Approximate values: calculated results with some random noise added.

The predicted energy to move the dopant from the germanium interior to the Si₀.₅Ge₀.₅ interior for gallium replacing germanium or silicon at the interface of Si₀.₅Ge₀.₅ grown on (001)-oriented germanium (1.55 x 10^14 cm^-2) (remark: the alloy is an ordered stand-in), using approximate r²SCAN, is 0.34 eV.
For reference, the approximate HSE dopant energy at the interface relative to that in bulk AlAs for substitutional Bi on the As site at the AlAs/GaAs(001) interface (1.56 x 10^14 cm^-2) is about -0.3 eV.
Property: charge-state transition level (+/0) under the CBM; system: an As substitutional complexed with a Zn substitutional in Si; approximate HSE value: 0.95 eV.
For the metastable charge-state transition level (0/−) referenced to the VBM for O-site F complexed with Zr-site Mg in baddeleyite (O₂Zr), the approximate r²SCAN value is -0.5 eV.
We report the approximate r²SCAN charge-state transition level (0/−) referenced to the VBM for W-site Nb complexed with Se-site P in 2H-Se₂W as about 0.2 eV.
For vacancy-mediated Cr diffusion on the Nb sublattice in Nb, the approximate r²SCAN solute–vacancy pair binding energy (negative = repulsive) is about 0.25 eV.
The approximate r2SCAN+rVV10 with HSE06 band edges data give the hole injection barrier for C2/m TaAs2(20-1) on P63mc BeO(10-10) (remark: this method failed a lab check: a barrier's change between two metals on one substrate) as 3.51 eV.
Entry for La-site Si complexed with an O interstitial in hexagonal La₂O₃: approximate HSE binding energy of the complex for neutral defects (energy cost of separating the pair) = 2.6 eV.
Approximate r2SCAN+rVV10 with HSE06 band edges conduction band lineup (HfNI measured from SnS) for the HfNI/SnS vdW heterojunction: -1.35 eV.
Note that the approximate r²SCAN change in the band discontinuities ΔE_v and ΔE_c (Al₀.₂₅Ga₀.₇₅As minus GaAs) for substitutional Sb on the As site at the Al₀.₂₅Ga₀.₇₅As/GaAs(001) interface (1.56 x 10^14 cm^-2) is about 0.01 eV.
Within approximate r²SCAN, the energy required to form a vacancy for vacancy-mediated Ge diffusion on the Mo sublattice in Mo comes to 3.06 eV.
The table lists the approximate r²SCAN unrelaxed work of separation for the CuRe/amorphous SiO₂ interface (remark: a learned potential made the glass) as about 0.5 J/m2.
The charge-state transition level (2+/0) under the CBM obtained with approximate HSE for Se on As's site next to Se on As's site in zinc-blende GaAs (F-43m) (remark: the host may rearrange around Se_As–Se_As(0); at or just beyond a band edge in HSE06) is 0.3 eV.
